1. NaMn2VC2O8 [P21/c]: ML-r2SCAN+U pressure derivative of the band gap -42 meV/GPa
2. ordered CaTe0.25Se0.375S0.375 [P2/c]: ML-r2SCAN pressure derivative of the band gap -50 meV/GPa
3. Na5LaMo4Se16 [P2/m]: ML-r2SCAN pressure derivative of the band gap -41 meV/GPa
4. Cu2FeC4 [P-1]: ML-r2SCAN+U pressure derivative of the band gap -8 meV/GPa
5. Sr5O(AsO4)3 [P63/m]: ML-r2SCAN pressure derivative of the band gap -1 meV/GPa
6. Ni2VWO6 [P21/c]: ML-r2SCAN+U pressure derivative of the band gap -6 meV/GPa
7. SrCa4SnS7 [R3]: ML-r2SCAN pressure derivative of the band gap 26 meV/GPa
8. ZnNiGeO4 [P4122]: ML-r2SCAN+U pressure derivative of the band gap 29 meV/GPa
9. Zn2SiN4 [P4/nmm]: ML-r2SCAN pressure derivative of the band gap 17 meV/GPa
10. NaBi2SbO6 [R3]: ML-r2SCAN pressure derivative of the band gap 4 meV/GPa
11. Ba2ZrVO6 [Immm]: ML-r2SCAN+U pressure derivative of the band gap -15 meV/GPa
12. SrV2O4 [P21/m]: ML-r2SCAN+U pressure derivative of the band gap -10 meV/GPa
13. Rb3In2AsP3N7 [P21]: ML-r2SCAN pressure derivative of the band gap 74 meV/GPa
14. Ra3Lu4O9 [R32]: ML-r2SCAN pressure derivative of the band gap 26 meV/GPa
15. GaNbWO6 [Immm]: ML-r2SCAN+U pressure derivative of the band gap -4 meV/GPa
16. Al4W3S8O6 [P-1]: ML-r2SCAN+U pressure derivative of the band gap -24 meV/GPa